Estimated by a model fitted to DFT

At the ML-HSE06 hybrid DFT level, W migration by the interstitial mechanism in Al2O3 in C2/m (θ-phase, charge +6) shows a migration barrier of 2.61 eV.
According to ML-predicted HSE06 hybrid DFT, the (Ga_Mg–Sn_Mg) defect complex in MgO in Fm-3m (remark: shallow levels aren't counted) has a (3+/1+) defect level above the top of the valence band of 4.08 eV.
According to ML-estimated HSE06 hybrid DFT, Pd migration by the interstitial mechanism in HfO2 in P21/c (monoclinic, charge 0) has a migration barrier of 2.33 eV.
According to ML-r2SCAN meta-GGA, Zr_i diffusion in diamond-cubic Si in Fd-3m (neutral) has a migration barrier of 2.21 eV.
At the surrogate HSE06 hybrid DFT level, the (Al_Zr–O_i) defect complex in m-ZrO2 (remark: shallow levels aren't counted) shows a (1−/3−) defect level above the top of the valence band of 2.73 eV.
According to estimated r2SCAN meta-GGA, S migration by the vacancy mechanism in SiC in P63mc (4H, on Si's site, paired with a vacancy of Si, charge +2) has a migration barrier of 6.08 eV.
At the estimated HSE06 hybrid DFT level, the (As_N–Zr_Al) defect complex in wurtzite AlN (remark: shallow levels aren't counted) shows a (1+/0) defect level above the top of the valence band of 4.31 eV.
According to ML-HSE06 hybrid DFT, Ag_i diffusion in diamond-cubic C in Fd-3m (+2 charge state) has a migration barrier of 2.18 eV.
According to ML-estimated HSE06 hybrid DFT, the (In_La–Na_i) defect complex in A-La2O3 has a binding energy (neutral pair from neutral constituents, positive means attraction) of 0.73 eV.
At the ML-predicted HSE06 hybrid DFT level, the (Cl_N–Be_i) defect complex in α-GaN shows a binding energy (Cl_N⁰ + Be_i²⁺ + 2 e⁻ -> (Cl_N-Be_i)⁰, positive means attraction) of 0.58 eV.
At the surrogate HSE06 hybrid DFT level, Sc on Si's site next to interstitial N in alpha-quartz SiO2 in P3221 shows a binding energy (neutral pair from neutral constituents, positive means attraction) of 3.11 eV.
At the ML-estimated r2SCAN meta-GGA level, As migration by the vacancy mechanism in Ga2O3 in C2/m (β-phase, on O's site, paired with a vacancy of O, charge +1) shows a migration barrier of 2.67 eV.
According to surrogate HSE06 hybrid DFT, the (Ti_Ge–Cr_i) defect complex in quartz-type GeO2 has a binding energy (Ti_Ge⁰ + Cr_i²⁺ -> (Ti_Ge-Cr_i)²⁺, positive means attraction) of 0.3 eV.